Learned estimates of DFT results for possibly hypothetical materials (not simulated directly).

ML-r²SCAN gives a (110) slab of AgO4PdRh (Imma) an electron work function of 5.16 eV.

ML-r²SCAN gives AlF6RbSn (P3) a CBM effective mass of 1.08 m0.

ML-r²SCAN gives the (100) surface of DyOCl (P4/nmm) a γ_surf of 0.93 J/m2.

ML-r2SCAN+rVV10 gives bilayer Sc3Te4 (remark: this method failed a lab check) an interfacial work of separation of 0.311 J/m2.